Neural-network predictions (not calculations):

CuC2N8·H2O [C2/c]
functional: ML-DFT (r2SCAN)
estimated Eg: 1.5 eV

NiSn(SO4)2 [C2/m], (0 0 1) surface plane, from the bulk band edges
functional: ML-hybrid DFT (HSE06)
E_vac − E_VBM: 6.9 eV

a-Si0.7Y0.3O0.758N0.728
functional: ML-r2SCAN with HSE06's shift
remark: a learned potential made the glass; this method failed a lab check
estimated optical gap E_opt from Tauc extrapolation: 4.6 eV

Bi(0001) bonded to Al2SiO5(101) (andalusite structure)
functional: ML-r2SCAN+rVV10
remark: this method failed a lab check
interfacial work of separation: 0.3 J m-2

amorphous P42Se42As16
functional: ML-r2SCAN+rVV10
remark: a learned potential made the glass
density: 3.8 g cm⁻³

KTl8YTe6 [I4/m]
functional: ML-r2SCAN+rVV10
shear modulus: 14 GPa

Rb4In2S5 [P-1]
functional: ML-r2SCAN+rVV10
effective mass of electrons: 0.4 mₑ

AgCu4ZnO8 [Cm]
functional: ML-DFT (r2SCAN)
formation energy per atom: -0.6 eV/atom